Neural-network predictions for real and hypothetical materials (not simulated directly).

* BiO(HCO$_3$) (space group #14): ML-HSE06 ε$_∞$ 3.80
* Ba2RaTeO6 (space group R-3): ML-r²SCANh ε$_∞$ 3.56
* GaI$_4$KO$_{12}$ (space group #2): ML-HSE06 ε$_∞$ 3.54
* Se$_8$Ta$_2$Zn$_3$ (space group #55): ML-r2SCAN ε$_∞$ 9.0